Surrogate-model predictions

At the ML-predicted r2SCAN+rVV10 level, Pm-3m Pd3Sn(110) on Pm-3m ThRh3(100) shows a work of separation W$_{sep}$ of 3.82 J/m^2.
According to ML-predicted r2SCAN+rVV10, a film of rhombohedral PdCoO$_2$ (0001) on tetragonal Hf$_5$Te$_4$ (110) has a work of separation W$_{sep}$ of 3.26 J/m^2.